# ML estimates (not calculations)

compound & space group & system & method & result \\
\hline
RaMn2P2 & I4/mmm & (001) surface & ML-RPBE & energy of adsorption of CO (GGA-RPBE) -0.52 eV \\
CrAl$_2$Si$_2$(10-10) & P-3m1, no. 164 & - & an ML model of the study of adsorption in HSE06 (starting from r2SCAN's structures) & ΔE_N* (HSE06) -0.72 eV \\
Rh5As3 & Pbam & (100) surface & ML-r2SCAN meta-GGA & adsorption energy of CH$_3$ calculated with the r²SCAN functional 0.64 eV \\
Al$_{15}$Pd$_6$Rh$_4$(110) & Pna2$_1$, no. 33 & - & ML-RPBE & energy of adsorption of CO (GGA-RPBE) -0.99 eV \\
Ba2RhSi & Cmmm & (130) surface & an ML model of the study of adsorption in HSE06+D4 (starting from r2SCAN's structures) & adsorption energy E$_{ads}$ of OH calculated using HSE06 with the D4 dispersion correction -2.01 eV \\
MgHg2Se3 & Cc & (010) surface & an ML model of the study of adsorption in HSE06+D4 (starting from r2SCAN+rVV10's structures) & O adsorption energy (HSE06+D4) 1.77 eV \\
IrPtCuAl(110) & F-43m, no. 216 & - & ML-r2SCAN meta-GGA & adsorption energy of H$_2$O calculated with the r²SCAN functional -0.69 eV \\
Mg4MnTaSr6 & Cm & (010) surface & ML-RPBE & energy of adsorption of CO (GGA-RPBE) -1.48 eV \\
Pr3Mg18SnPt & Cmm2 & (100) surface & ML-RPBE & hydrogen adsorption energy calculated with the RPBE functional -0.45 eV \\
Ta4Si & Fmmm & (100) surface & ML-r2SCAN meta-GGA & nitrogen adsorption energy calculated with the r²SCAN functional -2.77 eV \\
Fe$_2$Ir$_3$Si(010) & Cmmm, no. 65 & - & an ML model of the study of adsorption in HSE06 (starting from r2SCAN+rVV10's structures) & ΔE_S* (HSE06) -1.84 eV \\
Hf$_2$CrSi$_2$(10-1) & C2/m, no. 12 & - & an ML model of the study of adsorption in HSE06+D4 (starting from r2SCAN's structures) & O adsorption energy (HSE06+D4) -2.51 eV \\
Al$_3$GeTe$_2$(11-20) & P3m1, no. 156 & - & ML-RPBE & nitrogen adsorption energy calculated with the RPBE functional -0.15 eV \\
TaS$_5$(010) & Cmcm, no. 63 & - & an ML model of the study of adsorption in HSE06+D4 (starting from r2SCAN's structures) & H adsorption energy (HSE06+D4) 0.84 eV \\
Ti$_2$Ga$_2$N(10-10) & P-6m2, no. 187 & - & an ML model of the study of adsorption in HSE06 (starting from r2SCAN's structures) & ΔE_S* (HSE06) -2.13 eV \\
Pt$_{15}$Zn$_{13}$Al$_4$(103) & P4mm, no. 99 & - & an ML model of the study of adsorption in HSE06+D4 (starting from r2SCAN+rVV10's structures) & O adsorption energy (HSE06+D4) -0.20 eV \\
Cu$_2$NiSn(010) & Pmn2$_1$, no. 31 & - & ML-RPBE & hydrogen adsorption energy calculated with the RPBE functional -0.30 eV \\
Ba$_7$SrMg$_{32}$Si$_{16}$Ge$_8$(101) & I-4m2, no. 119 & - & ML-RPBE & hydrogen adsorption energy calculated with the RPBE functional -0.50 eV \\
CsRe$_3$O$_6$(001) & C2/m, no. 12 & - & ML-RPBE & energy of adsorption of OH (GGA-RPBE) 0.96 eV \\
HfTi$_2$Ge(010) & Cmcm, no. 63 & - & an ML model of the study of adsorption in HSE06+D4 (starting from r2SCAN's structures) & adsorption energy E$_{ads}$ of OH calculated using HSE06 with the D4 dispersion correction -1.97 eV \\
ZnBe3Se4 & Pmn21 & (010) surface & ML-r2SCAN meta-GGA & adsorption energy of HCOO calculated with the r²SCAN functional -0.62 eV \\
MoCo$_2$Si$_3$(101) & P2$_1$2$_1$2$_1$, no. 19 & - & ML-RPBE & nitrogen adsorption energy calculated with the RPBE functional -0.17 eV \\
CaMgSn$_2$(201) & P4/mmm, no. 123 & - & ML-RPBE & chlorine adsorption energy calculated with the RPBE functional -1.84 eV \\
PdGeSn & P213 & (210) surface & ML-RPBE & hydrogen adsorption energy calculated with the RPBE functional 0.20 eV \\
TcPtZn$_2$(102) & Pmmn, no. 59 & - & ML-RPBE & oxygen adsorption energy calculated with the RPBE functional -0.18 eV \\
Y$_6$Zn$_2$InCoRu$_6$(100) & Fm-3m, no. 225 & - & an ML model of the study of adsorption in HSE06 (starting from r2SCAN's structures) & ΔE_S* (HSE06) -3.20 eV \\
Pd$_{15}$Sn$_4$Tm & P4/mmm, no. 123 & (1 0 2) surface plane & ML-RPBE & hydrogen adsorption energy calculated with the RPBE functional -0.56 eV \\
YNiGe$_3$(112) & I4/mmm, no. 139 & - & ML-RPBE & energy of adsorption of OOH (GGA-RPBE) 2.67 eV \\
Ba$_3$Sr$_{12}$CaScIr$_3$(100) & Cm, no. 8 & - & an ML model of the study of adsorption in HSE06 (starting from r2SCAN's structures) & adsorption energy E$_{ads}$ of H$_2$O calculated with the HSE06 hybrid functional -0.72 eV \\
NiIrGa(111) & P4/nmm, no. 129 & - & ML-RPBE & hydrogen adsorption energy calculated with the RPBE functional -0.54 eV \\
Ta2CrH2 & P4/mmm & (212) surface & an ML model of the study of adsorption in HSE06 (starting from r2SCAN+rVV10's structures) & adsorption energy E$_{ads}$ of CO calculated with the HSE06 hybrid functional -2.56 eV \\
Cs$_9$In$_5$As$_8$(010) & Ccce, no. 68 & - & an ML model of the study of adsorption in HSE06+D4 (starting from r2SCAN+rVV10's structures) & adsorption energy E$_{ads}$ of CO calculated using HSE06 with the D4 dispersion correction -0.31 eV \\